Neural-network predictions for possibly hypothetical materials.

We ran ML-r2SCAN+rVV10 and r2SCAN on Li3Y2PuS6 [C2/m] and found that its polaronic binding energy of a conduction electron is 122 meV.